MgZnTe2 (P-4m2, No. 115), (112)-oriented surface by ML-r2SCAN+rVV10 => E_vac − E_VBM 5.7 eV
CaAs2O4 (P42/mbc, No. 135), (201)-oriented surface by ML-r²SCAN => E_vac − E_VBM 5.8 eV
FeLaO2(OH)2 (C2/c, No. 15), (100)-oriented surface by ML-r2SCAN+rVV10 => E_vac − E_VBM 4.8 eV
HgCaSbCl (Pmma), (001) surface by ML-r2SCAN+rVV10 => E_vac − E_VBM 4.7 eV
Ga5B12N12As5 (C2/m), (100) surface by ML-r²SCAN => E_vac − E_VBM 4.7 eV
K3BSe3 (P63/m, No. 176), (0001)-oriented surface by ML-r²SCAN => E_vac − E_VBM 4.4 eV
Sr9V4P8I6O36 (Fm-3, No. 202), (311)-oriented surface by ML-r2SCAN+rVV10 => E_vac − E_VBM 5.3 eV
SrLaAlO4 (Cmcm), (130) surface by ML-r²SCAN => E_vac − E_VBM 4.6 eV